Bi5F4I4N8Y3 (Cmm2) by ML-r2SCAN+rVV10 → shear modulus 23.8 GPa
O8RbSb3 (Cm) by ML-r2SCAN → shear modulus 53 GPa
Ag4Mg3Sn (Amm2) by ML-r2SCAN → shear modulus 23.0 GPa
Ca3HfO5 (P4/ncc) by ML-r2SCAN+U → shear modulus 44.8 GPa
RbBa7Lu4Bi4O24 (P-43m) by ML-r2SCAN → shear modulus 80 GPa
AlAsBa2Bi (P21/m) by ML-r2SCAN+rVV10 → shear modulus 11.4 GPa
K5CaNb2Ge2Bi4 (I4/mmm) by ML-r2SCAN+rVV10 → shear modulus 12.8 GPa
Mn2O12Sc2Si (P-1) by ML-r2SCAN+rVV10 → shear modulus 23.3 GPa
CrFr2H5 (R-3c) by ML-r2SCAN → shear modulus 8.8 GPa
Ba9Cr3Fe2O6 (C2) by ML-r2SCAN → shear modulus 18.4 GPa
PdSeTe (P-3m1) by ML-r2SCAN → shear modulus 20.8 GPa
La5PdBi3 (P63/mcm) by ML-PBEsol → shear modulus 24.9 GPa